These calculated values have been blurred a little, so none is exact

When O hopping between interstitial positions in fcc nickel is calculated with approximate r²SCAN, the migration barrier (in all three dimensions) is 0.58 eV. When Pt hopping between interstitial positions in α-quartz germanium dioxide (neutral) is calculated with approximate r²SCAN, the migration barrier (along [0 0 1]) is 0.56 eV. When Zr hopping between interstitial positions in corundum alumina (+2 charge state) is calculated with approximate HSE, the migration barrier (along [0 0 1]) is 2.29 eV. We ran approximate r²SCAN on diffusion of the Ga_{Ti}-Va_{Ti} complex in rock salt titanium carbide (remark: The search reached its limit of time before it had tried every likely hop, so a lower path is likelier than usual; In r2SCAN the search met a form with two or more host atoms on other elements' sites, 3.9 eV under the path's top; The C atoms round a vacancy of Ti can bond to each other in many ways, of which a search meets only some) and found that its migration barrier (in all three dimensions) is 6.99 eV.